Machine-learning estimates, not calculations

estimated r²SCAN+rVV10 run on film of ThSe(100) [Fm-3m] on Zn(0001) [P63/mmc] finished: work of separation = 1.3 J/m²
estimated r²SCAN+rVV10 run on film of Rh(111) on VSi2(11−21) (remark: this method has passed no lab check, and failed one on pairs that react) finished: work of separation = 5.1 J/m²
estimated r²SCAN+rVV10 run on film of Zr3AlN(010) [Cmcm] on MgAg(110) [Pm-3m] finished: work of separation = 2.8 J/m²
estimated r²SCAN+rVV10 run on Re(0001) on TiSi2(010) (C54 structure) (remark: this method has passed no lab check, and failed one on pairs that react) finished: work of separation = 4 J/m²